Machine-learning estimates, not calculations

## wurtzite gallium mononitride, $\mathrm{P_{N}}$-$\mathrm{Te_{N}}$ complex
estimated hybrid DFT (HSE06) results
remark: shallow levels aren't counted
charge-state transition level (+2/+3) referenced to the VBM: 0.43 eV

## c-elemental silicon, $\mathrm{Co_{i}}$-$\mathrm{Li_{i}}$ complex
ML-hybrid DFT (HSE06) results
remark: shallow levels aren't counted
charge-state transition level (+1/+2) referenced to the VBM: 0.68 eV

## beta-carborundum, $\mathrm{Pd_{C}}$-$\mathrm{C_{i}}$ complex
ML-hybrid DFT (HSE06) results
pair binding energy (energy cost of separating the pair) for ($\mathrm{Pd_{C}}$-$\mathrm{C_{i}}$)$^{+2}$ formed from $\mathrm{Pd_{C}}^{+1}$ + $\mathrm{C_{i}}^{+1}$: 1.85 eV

## hafnium(IV) oxide (Pca2$_{1}$), $\mathrm{Al_{Hf}}$-$\mathrm{In_{Hf}}$ complex
estimated hybrid DFT (HSE06) results
pair binding energy (energy cost of separating the pair) for ($\mathrm{Al_{Hf}}$-$\mathrm{In_{Hf}}$)$^{-2}$ formed from $\mathrm{Al_{Hf}}^{-1}$ + $\mathrm{In_{Hf}}^{-1}$: 0.01 eV

## α-Al2O3 (R-3c), La on Al's site next to interstitial Cu
surrogate hybrid DFT (HSE06) results
remark: shallow levels aren't counted
charge-state transition level (-1/+1) referenced to the VBM: 7.01 eV

## α-quartz SiO2 (P3221), Na on Si's site next to P on Si's site
estimated hybrid DFT (HSE06) results
remark: shallow levels aren't counted
charge-state transition level (-1/0) referenced to the VBM: 2.58 eV

## bixbyite diindium trioxide, Mo interstitial migration, 4+ charge state
estimated hybrid DFT (HSE06) results
migration barrier: 1.58 eV

## InGaZnO4 (P2/m), P on O's site next to Y on Zn's site, an ordered alloy
surrogate hybrid DFT (HSE06) results
remark: shallow levels aren't counted
charge-state transition level (+4/+6) referenced to the VBM: 0.81 eV

## beta-gallium sesquioxide (C2/m), $\mathrm{C_{O}}$-$\mathrm{C_{i}}$ complex
ML-predicted hybrid DFT (HSE06) results
pair binding energy (energy cost of separating the pair) for ($\mathrm{C_{O}}$-$\mathrm{C_{i}}$)$^{+1}$ formed from $\mathrm{C_{O}}^{0}$ + $\mathrm{C_{i}}^{+1}$: 1.64 eV

## 2H-moly disulfide (P6$_{3}$/mmc), $\mathrm{Ge_{Mo}}$-$\mathrm{Ta_{Mo}}$ complex
ML-estimated hybrid DFT (HSE06) results
pair binding energy (energy cost of separating the pair) for ($\mathrm{Ge_{Mo}}$-$\mathrm{Ta_{Mo}}$)$^{-2}$ formed from $\mathrm{Ge_{Mo}}^{-1}$ + $\mathrm{Ta_{Mo}}^{-1}$: -0.42 eV

## beta-trisilicon tetranitride, $\mathrm{Y_{Si}}$-$\mathrm{H_{i}}$ complex
surrogate hybrid DFT (HSE06) results
pair binding energy (energy cost of separating the pair) for ($\mathrm{Y_{Si}}$-$\mathrm{H_{i}}$)$^{0}$ formed from $\mathrm{Y_{Si}}^{-1}$ + $\mathrm{H_{i}}^{+1}$: 1.46 eV

## rhombohedral lanthanum aluminium oxide, Au interstitial migration, 1+ charge state
surrogate DFT (r2SCAN) results
migration barrier: 1.12 eV

## rutile tin(IV) oxide (P4$_{2}$/mnm), $\mathrm{C_{Sn}}$-$\mathrm{F_{O}}$ complex
ML-hybrid DFT (HSE06) results
pair binding energy (energy cost of separating the pair) for ($\mathrm{C_{Sn}}$-$\mathrm{F_{O}}$)$^{+1}$ formed from $\mathrm{C_{Sn}}^{0}$ + $\mathrm{F_{O}}^{+1}$: 1.04 eV

## zinc-blende ZnSe, Se-vacancy-assisted migration of Se-site As, 1- charge state
surrogate hybrid DFT (HSE06) results
migration barrier: 2.41 eV

## wurtzite AlN (P63mc), Be on Al's site next to interstitial Li
estimated hybrid DFT (HSE06) results
pair binding energy (energy cost of separating the pair) for neutral pair from neutral constituents: 5.78 eV

## ordered Hf$_{0.5}$Zr$_{0.5}$O$_{2}$ (Pc), $\mathrm{Cd_{Zr}}$-$\mathrm{Lu_{Zr}}$ complex, chemically ordered alloy
ML-estimated hybrid DFT (HSE06) results
pair binding energy (energy cost of separating the pair) for ($\mathrm{Cd_{Zr}}$-$\mathrm{Lu_{Zr}}$)$^{+1}$ formed from $\mathrm{Cd_{Zr}}^{+1}$ + $\mathrm{Lu_{Zr}}^{0}$: 0.7 eV

## rutile (titanium(IV) oxide), $\mathrm{Nb_{Ti}}$-$\mathrm{Be_{i}}$ complex
estimated hybrid DFT (HSE06) results
pair binding energy (energy cost of separating the pair) for ($\mathrm{Nb_{Ti}}$-$\mathrm{Be_{i}}$)$^{+3}$ formed from $\mathrm{Nb_{Ti}}^{+1}$ + $\mathrm{Be_{i}}^{+2}$: -0.03 eV

## wurtzite zinc monoxide (P6$_{3}$mc), $\mathrm{Be_{Zn}}$-$\mathrm{Li_{i}}$ complex
estimated hybrid DFT (HSE06) results
pair binding energy (energy cost of separating the pair) for Fermi level at the conduction band minimum: 0.21 eV

## rock-salt magnesium monoxide, $\mathrm{Cu_{Mg}}$-$\mathrm{Sn_{Mg}}$ complex
estimated hybrid DFT (HSE06) results
remark: shallow levels aren't counted
charge-state transition level (+1/+2) referenced to the VBM: 2.76 eV

## Si2N2O (Cmc21), Si on N's site next to a vacancy of Si
ML-estimated hybrid DFT (HSE06) results
pair binding energy (energy cost of separating the pair) for ($\mathrm{Si_{N}}$-$\mathrm{v_{Si}}$)$^{+1}$ formed from $\mathrm{Si_{N}}^{+1}$ + $\mathrm{v_{Si}}^{0}$: 7.2 eV

## hexagonal La2O3 (P-3m1), C on La's site next to interstitial Mn
ML-hybrid DFT (HSE06) results
remark: shallow levels aren't counted
charge-state transition level (-6/-5) referenced to the VBM: 5.15 eV

## zinc-blende InP (F-43m), Ga on P's site next to P on In's site
ML-estimated hybrid DFT (HSE06) results
remark: shallow levels aren't counted
charge-state transition level (+1/+2) referenced to the VBM: 0.3 eV

## orthorhombic yttrium(III) fluoride, Be interstitial migration, 2+ charge state
ML-DFT (r2SCAN) results
migration barrier: 0.86 eV

## baddeleyite (zirconium(IV) oxide), $\mathrm{Re_{Zr}}$-$\mathrm{S_{O}}$ complex
estimated hybrid DFT (HSE06) results
remark: shallow levels aren't counted
charge-state transition level (+1/+2) referenced to the VBM: 2.72 eV

## wurtzite beryllium monoxide, $\mathrm{Ga_{Be}}$-$\mathrm{H_{i}}$ complex
surrogate hybrid DFT (HSE06) results
remark: shallow levels aren't counted
charge-state transition level (-4/-2) referenced to the VBM: 9.41 eV